Q: What does ML-r2SCAN+rVV10 give for Ga3S9Y4 [#33]?
A: The estimated least direct gap is 1.63 eV.

Q: What does ML-r2SCAN give for F2Ga2OSe [#176]?
A: The estimated least direct gap is 3.09 eV.

Task: estimate the ML-GW (G₀W₀@r2SCAN) result for cupric chloride [#14].
Answer: estimated least direct gap 2.27 eV

Task: estimate the ML-HSE06 result for CoS4Zn3 [#215].
Answer: estimated least direct gap 3.21 eV